Machine-learning estimates, not calculations

Within ML-DFT-HSE06, C on O's site next to interstitial K in monoclinic HfO2 [P21/c] is found to have a pair binding energy (C(O)^••• + K(i)^• ⇌ (C(O)-K(i))^••••, positive means attraction) of -0.4 eV.